Task: estimate the ML-DFT-r2SCAN result for tetragonal CoCuScSi₂ [#119].
Answer: shear modulus 82 GPa

Task: estimate the ML-DFT-r2SCAN result for melt-quenched amorphous H₂₅Si₇₅ (mass density 2.249 g cm⁻³) (remark: a learned potential made the glass).
Answer: zero-frequency dielectric constant 14

Q: What does ML-DFT-r2SCAN give for tetragonal As₂Ba₃CaO₅Sc₂Zn [#119]?
A: The formation energy is -2.7 eV atom⁻¹.

Task: estimate the ML-DFT-r2SCAN result for C10H14BrN3O2 [Cc] (remark: without LO-TO splitting).
Answer: highest Γ-point phonon frequency 3309 cm^-1

Task: estimate the ML-r2SCAN and r2SCAN+rVV10 result for HgSnS2 [P21/c].
Answer: static relative permittivity 25

Q: What does ML-r2SCAN+rVV10 give for the interface between molybdenum(110) and Pt-ended PtCoO₂(0001) (delafossite structure) (remark: this method failed a lab check)?
A: The work of separation (WoS) is 6.3 J m⁻².

Q: What does ML-DFT-r2SCAN give for Ca2Mg2Ga15 [R-3m]?
A: The formation energy is -0.1 eV atom⁻¹.

Q: What does ML-DFT-r2SCAN give for a (231)-oriented surface of orthorhombic Mg₃Rh₄Sr₂Y₃ [#46]?
A: The vacuum work function is 3.0 eV.

Q: What does ML-r2SCAN+U and HSE06 give for rhombohedral Cl₆CrIn₃ [#148]?
A: The static relative permittivity is 27.

Q: What does an ML model of a learned potential give for melt-quenched amorphous Si₂₁Sb₇S₇₂ (at.%)?
A: The specific mass is 2.1 g/cm^3.

Q: What does ML-HSE06+SOC give for Si0.1875Ge0.8125/Si0.25Ge0.75 on Si0.75Ge0.25(001) (remark: this method failed a lab check)?
A: The conduction band step from the first layer to the second layer is 0.0 eV.

Q: What does ML-DFT-r2SCAN give for a-SiO₂/a-HfO₂ (oxide layer: 50% U + 50% Zr) (remark: a learned potential made the glass; this method failed a lab check; the HfO2 is largely crystalline)?
A: The threshold-voltage change (ΔV_TH) is -0.17 V.

Task: estimate the ML-DFT-HSE06 result for amorphous Ti75Si25 oxide (remark: a learned potential made the glass).
Answer: predicted bandgap with tail states 4.0 eV

Q: What does ML-DFT-r2SCAN give for tetragonal BiCa₄Sb₄Si₃Zr₂ [#139]?
A: The plasma energy ħω_p is 3.5 eV.

Q: What does ML-DFT-r2SCAN give for tetragonal Ga₇Mg₂₁Rh₁₄Tc₂Zr [#119]?
A: The plasma energy ħω_p is 2.7 eV.

Task: estimate the ML-DFT-HSE06 result for Nb on Li's site in Li3NbS4 [P-43m] (remark: further charges may be stable).
Answer: transition level ε(0/1−) measured from the VBM 3.5 eV

Task: estimate the ML-DFT-HSE06 result for Al2Te2S [P21/c].
Answer: predicted energy gap 2.9 eV

Q: What does ML-HSE06+SOC give for the junction between AlAsP (P fraction 0.4375) and GaPSb (Sb fraction 0.4375) on GaAs(001) (remark: this method failed a lab check)?
A: The conduction band step from the first layer to the second layer is 0.5 eV.

Q: What does ML-HSE06+SOC give for the junction between indium phosphide and In₀.₁₂₅Al₀.₈₇₅P₀.₁₈₇₅Sb₀.₈₁₂₅ on InP(110) (remark: this method failed a lab check)?
A: The valence band step from the second layer to the first layer is -0.8 eV.

Q: What does ML-DFT-r2SCAN give for a Sr₅Si₃ contact on zinc sulfide (001)?
A: The energy per unit interface area is -1.7 J m⁻².

Task: estimate the ML-r2SCAN with HSE06 band edges result for Cr_Ga in orthorhombic GaMg₂N₄P [#31] (under the most favorable growth conditions for the defect) (remark: further charges may be stable).
Answer: defect formation energy at mid-gap 1.3 eV

Task: estimate the ML-DFT-HSE06 result for orthorhombic HfN₄Ti₂ [#62].
Answer: predicted energy gap 0.6 eV

Task: estimate the ML-r2SCAN+rVV10 result for the interface between cobalt(0001) and Sr-ended strontium hafnate (101) (orthorhombic perovskite structure) (remark: this method failed a lab check).
Answer: work of separation (WoS) 1.3 J m⁻²

Task: estimate the ML-DFT-r2SCAN result for Sc₃Rh on hafnium oxide (remark: a learned potential made the glass).
Answer: unrelaxed work of adhesion 3.7 J m⁻²